Surrogate-model predictions

wurtzite BeO, single Nb atom replacing Be immediately neighbouring Zn occupying one Be site; ML-predicted HSE06 (remark: shallow levels aren't counted); +1/0 thermodynamic level below the CBM 3.08 eV
β-Si3N4 (P63/m), nearest-neighbour configuration of one Ta atom in place of a host Si atom and one C atom in place of a host N atom; ML-estimated HSE06 (remark: shallow levels aren't counted); CBM-referenced depth of ε(+1/0) 4.97 eV
hexagonal La2O3 (P-3m1), single Li interstitial immediately neighbouring one F atom in place of a host O atom; ML-predicted HSE06 (remark: shallow levels aren't counted); transition level below conduction band (0/-2) 0.19 eV
InGaZnO4 (P2/m), iodine at an oxygen site paired with an O_i interstitial, an ordered alloy; estimated HSE06 (remark: shallow levels aren't counted); transition level below conduction band (+3/+1) 2.53 eV
sphalerite ZnTe, lithium at a zinc site next to a H_i interstitial; ML-estimated HSE06 (remark: shallow levels aren't counted); charge transition level (0/-2) below the conduction band minimum 0.6 eV
fluorite CeO2, substitutional Te on the O site in the first coordination shell of the Al-on-Ce substitution; estimated HSE06 (remark: shallow levels aren't counted); transition level below conduction band (+5/+3) 2.37 eV
β-Ga2O3 (C2/m), C on Ga's site next to interstitial Cr; ML-HSE06 (remark: shallow levels aren't counted); +5/+4 transition level relative to the CBM (downward) 4.12 eV
ZrSiO4 (I41/amd), C_O-Li_Zr pair; surrogate HSE06 (remark: shallow levels aren't counted); ε(+3/+2) measured down from the conduction band edge 4.37 eV
diamond cubic Si, complex of an extra, interstitial Li atom and a Si_i interstitial; ML-HSE06 (remark: shallow levels aren't counted); 0/-1 transition level relative to the CBM (downward) 0.26 eV
m-HfO2, nearest-neighbor pair of a Na atom occupying a Hf site and Fe at a Hf site; ML-estimated HSE06 (remark: shallow levels aren't counted); transition level below conduction band (-1/-2) 4.38 eV
α-Al2O3, Y at an Al site paired with an extra, interstitial N atom; surrogate HSE06 (remark: shallow levels aren't counted); CBM-referenced depth of ε(+2/+1) 6.64 eV
Hf0.5Zr0.5O2 in hafnia's polar orthorhombic form, with Hf and Zr in alternate (001) planes, nearest-neighbour configuration of F at an interstitial site and the C-on-O substitution; ML-predicted HSE06 (remark: shallow levels aren't counted); ε(+3/+1) measured down from the conduction band edge 2.57 eV
3C-SiC, nearest-neighbour configuration of Zn substituting for C and C at a site normally held by Si; estimated HSE06 (remark: shallow levels aren't counted); distance of the +1/0 level below the conduction band 1.47 eV
zincite (ZnO), nearest-neighbor pair of a Co_i interstitial and In on the Zn site; ML-HSE06 (remark: shallow levels aren't counted); CBM-referenced depth of ε(+3/+2) 1.83 eV
monoclinic ZrO2, nearest-neighbor pair of a nitrogen atom at an interstitial site and a hafnium atom occupying a zirconium site; estimated HSE06 (remark: shallow levels aren't counted); transition level below conduction band (+2/+1) 3.17 eV
wurtzite AlN, complex of lithium in place of one aluminum atom and tin substituting for aluminum; ML-estimated HSE06 (remark: shallow levels aren't counted); transition level below conduction band (-1/-3) 0.19 eV
alpha-quartz SiO2, interstitial F next to interstitial K; ML-predicted HSE06 (remark: shallow levels aren't counted); transition level below conduction band (0/-2) 0.37 eV
bixbyite In2O3, Sb on In's site next to a vacancy of In; ML-HSE06 (remark: shallow levels aren't counted); +2/-1 transition level relative to the CBM (downward) 1.09 eV
C (Fd-3m), one Fe atom in an interstitial position directly beside a single Bi atom replacing C; ML-estimated HSE06 (remark: shallow levels aren't counted); -1/-2 thermodynamic level below the CBM 0.03 eV
2H-WS2 (P63/mmc), extra F atom between lattice sites next to Mn at a site normally held by W; ML-HSE06 (remark: shallow levels aren't counted); 0/-1 thermodynamic level below the CBM 0.64 eV
tetragonal GeO2, Li substituting for Ge paired with Na at a Ge site; ML-HSE06 (remark: shallow levels aren't counted); charge transition level (-2/-3) below the conduction band minimum 1.5 eV
rutile SnO2, B in place of one Sn atom paired with a Sr_Sn substitution; ML-HSE06 (remark: shallow levels aren't counted); energy of the +1/0 transition below the conduction band bottom 2.24 eV
wurtzite GaN, nearest-neighbor pair of an extra, interstitial H atom and W substituting for Ga; surrogate HSE06 (remark: shallow levels aren't counted); transition level below conduction band (+4/+3) 2.4 eV
rhombohedral LaAlO3 (R-3c), Mg atom occupying a La site beside Be substituting for La; estimated HSE06 (remark: shallow levels aren't counted); 0/-1 transition level relative to the CBM (downward) 4.52 eV
MgO (Fm-3m), complex of Na in place of one Mg atom and a F_i interstitial; ML-estimated HSE06 (remark: shallow levels aren't counted); 0/-1 transition level relative to the CBM (downward) 5.31 eV
germanium, V_Ge-Na_i pair; estimated HSE06 (remark: shallow levels aren't counted); ε(-2/-3) measured down from the conduction band edge 0.29 eV
orthorhombic Si2N2O, Be on Si's site next to N on O's site; surrogate HSE06 (remark: shallow levels aren't counted); energy of the +1/0 transition below the conduction band bottom 5.42 eV